crystal, space group, system, method, remark, result
MgCu2SiTeSe3, "Cm, #8", "I_{Te}, optimal growth conditions for forming the defect", ML-r²SCAN with HSE06 band edges, further charges may be stable, formation energy E_f of the defect with charge 0 for a Fermi level at the top of the valence band 1.9 eV
NCrO3, P21/m, -, ML-hybrid DFT (HSE06), -, electronic zero-frequency reflectivity R(0) 0.10